Estimates, from a fitted model

For each compound: ML-estimated band gap [electronvolts]; ML-estimated modulus of compression [GPa]
RbNiCl4 = 1.8 15.6
CeAlB4BrO11 = 3.3 67
FeSe0.63S0.37 = 0.8 38.0
BaAs2O4 = 3.9 29.3
Ge17Mg12B8O58 = 5.6 128
TiO1.94F0.06 = 3.3 195
Cs2BaS6F2 = 2.6 16.4
BaYSn4N7 = 2.0 141
NaNbW0.98Mo0.02O6 = 3.4 103
In24.4Bi1.6S38 = 2.0 53
diphosphorus trisulfide = 3.1 13.7
K3V0.94Cr0.06S4 (Pnma) = 1.9 19.8
RbNdSiSe4 = 2.7 23.0
LiSrAs0.7Ta0.3O4 = 4.8 77
Rb10Zn4Ge4O17 = 4.5 52
Al3Se4 = 3.0 37.4
Sr2.92Ba0.08In2O6 = 3.3 108
FeBr1.84I0.16 = 4.1 20.2
Cu(SbSe2)2 = 0.66 32.3
Na2Ge2TeS6 = 2.4 21.9
Pr3RhO7 = 0.73 147
Y2HgS4 = 2.0 73
Er8Sb2S15 = 2.0 66
AsSbS3 = 1.9 22.0
MgYAgS3 = 2.7 63
Nd2OsO5 (P4/n) = 0.52 149
MnCd0.8Hg0.2Te2 = 1.6 37.8
TlTe0.08Se0.92 = 0.8 25.0
Ge3HC3Br = 2.6 28.6
CsFeI5Cl2 = 1.5 10.5
HfFe2S5 = 0.71 63
Ga2Ag2Sb2S3Cl8 = 2.8 16.3